Task: estimate the ML-r2SCAN with HSE06 band edges result for Ge(111) with a Pd₂Ge overlayer (remark: this method failed a lab check).
Answer: n-type Schottky barrier height 0.64 eV

Q: What does ML-DFT (r2SCAN) give for Li₅V₁₂O₃₀ (10-1) in C2/m, monoclinic?
A: The surface energy σ is 0.60 J m-2.

Q: What does ML-DFT (r2SCAN) give for Ca₅Ge₂N₆ (11-2) in C2/c, monoclinic?
A: The ionization potential (IP) is 3.36 eV.

Task: estimate the ML-DFT (r2SCAN) result for ZrGa2 on CdSe(000-1).
Answer: interfacial energy σ 0.15 J m-2

Task: estimate the ML-DFT (r2SCAN) result for La₆AlNi₇Sb₁₁ in P-4m2, tetragonal.
Answer: Drude plasma frequency 3.14 eV

Q: What does ML-r2SCAN with HSE06 band edges give for the V_{Mg} defect in BaMg₂As₂ in P-3m1, trigonal (remark: further charges may be stable)?
A: The (0/-) thermodynamic transition level above the valence band edge is 0.24 eV.

Task: estimate the ML-r2SCAN+rVV10 result for the interface between In(101) and La₂SiO₅(−101) (X1 oxyorthosilicate structure) (remark: this method failed a lab check).
Answer: interfacial work of separation 0.61 J m-2

Task: estimate the ML-PBEsol+U result for ordered Ca₀.₅Sr₀.₅Rh₂O₄ in P-31m, trigonal.
Answer: static relative permittivity 12.1

Task: estimate the ML-r2SCAN+rVV10 result for bilayer FeOBr (remark: this method failed a lab check).
Answer: work of adhesion 0.232 J m-2

Q: What does ML-DFT (r2SCAN) give for Ca₂Pt₃Se₈ in R-3m, rhombohedral (calculated at 300 K)?
A: The phonon thermal conductivity of the isotopically pure crystal is 7.5 W/m·K.

Q: What does ML-DFT (r2SCAN) give for Ba8MnNi5Te6Se8 in P3m1?
A: The Drude plasma frequency is 1.16 eV.

Q: What does ML-r2SCAN+rVV10 with HSE06 band edges give for the Hᵢ defect in Mg₂P₂Se₆ in R-3, rhombohedral (in the growth limit that most favours this defect) (remark: further charges may be stable)?
A: The defect formation enthalpy with the Fermi energy at midgap is 1.69 eV.

Task: estimate the ML-hybrid DFT (HSE06) result for C₁₁H₁₈CdO₁₀ in P-1, triclinic.
Answer: estimated band gap 5.26 eV

Q: What does ML-QSGW give for Y2GeBr2 in R-3m?
A: The estimated band gap is 1.03 eV.

Q: What does ML-DFT (r2SCAN) give for the (311) surface of Ca4Y3Cu4Pt in F-43m?
A: The vacuum work function is 2.85 eV.

Q: What does ML-DFT (r2SCAN) give for BaHfTiO₅ in P-43m, cubic (remark: without LO-TO splitting)?
A: The highest Γ-point phonon frequency is 807 cm⁻¹.

Q: What does ML-r2SCAN+rVV10 with HSE06 band edges give for the interface between Tl(0001) and BN(0001) (layered boron nitride structure)?
A: The n-type Schottky barrier height is 2.32 eV.

Q: What does an ML model of a dielectric-dependent hybrid+SOC give for the interface of Ba₀.₅Ca₀.₅Zr₀.₇₅Sn₀.₂₅O₃ with SrHfₓTi₁₋ₓO₃ (x = 0.25) (substrate: PbTiO₃(001)) (remark: this method failed a lab check)?
A: The barrier height for holes going from Ba₀.₅Ca₀.₅Zr₀.₇₅Sn₀.₂₅O₃ to SrHf₀.₂₅Ti₀.₇₅O₃ is -0.51 eV.

Q: What does ML-hybrid DFT (HSE06) give for Co₂TeO₄ in R-3, rhombohedral?
A: The high-frequency dielectric constant is 4.00.

Task: estimate the ML model of a dielectric-dependent hybrid+SOC result for the interface of SrTiO₃ with PbZrₓTi₁₋ₓO₃ (x = 0.25) (substrate: SrTiO₃(001)) (remark: this method failed a lab check).
Answer: barrier height for holes going from SrTiO₃ to PbZr₀.₂₅Ti₀.₇₅O₃ -0.86 eV

Q: What does ML-hybrid DFT (HSE06) give for LiZrON in Cmcm, orthorhombic?
A: The estimated band gap is 3.03 eV.

Task: estimate the ML-r2SCAN+rVV10 result for the (210) surface of SrPdIn in Pnma.
Answer: vacuum work function 3.22 eV

Q: What does ML-r2SCAN with hybrid band edges give for the Si₀.₇La₀.₃O₁.₈₅/3C-SiC interface (remark: a learned potential made the glass; this method failed a lab check)?
A: The conduction band offset (barrier for electrons) is 3.47 eV.

Task: estimate the ML-r2SCAN+rVV10 with HSE06 band edges result for AlAs(100) on an AgInTe₂(001) substrate.
Answer: barrier height for holes going from AlAs to AgInTe₂ -0.79 eV

Task: estimate the ML-r2SCAN+rVV10 result for amorphous InZrTeS (atomic ratio In:Zr:Te:S = 33:12:37:18) (remark: a learned potential made the glass).
Answer: Young's modulus (Y) 31.9 GPa

Task: estimate the ML-hybrid DFT (HSE06) result for the V_{N} defect in C₁₅H₁₃BrN₂ in P-1, triclinic (remark: further charges may be stable).
Answer: (0/-) thermodynamic transition level above the valence band edge 3.04 eV

Task: estimate the ML-DFT (r2SCAN) result for Lu₄Re₃Al₅ (310) in C222₁, orthorhombic.
Answer: surface energy σ 1.82 J m-2

Q: What does ML-DFT (r2SCAN) give for amorphous NiSi (atomic ratio Ni:Si = 63:37) (remark: a learned potential made the glass)?
A: The energy of formation ΔEf is -0.42 eV atom⁻¹.

Task: estimate the ML-r2SCAN+rVV10 result for RuPb in P63/mmc.
Answer: bulk modulus K 119 GPa

Q: What does ML-hybrid DFT (HSE06) give for ThOsH₆ (10-17) in R-3m, rhombohedral (from the bulk band edges)?
A: The ionization potential (IP) is 5.76 eV.

Q: What does ML-DFT (r2SCAN) give for Zr4Sc16RuRh3 in I4mm?
A: The Drude plasma frequency is 1.85 eV.

Q: What does ML-r2SCAN+rVV10 give for Ga₄SnAs₂Se (103) in I-42m, tetragonal?
A: The ionization potential (IP) is 4.97 eV.